Machine-learning estimates, not calculations

Task: estimate the ML-HSE06 result for La on Hf's site next to interstitial O in polar orthorhombic HfO2 (Pca21).
Answer: neutral complex dissociation energy 0.83 eV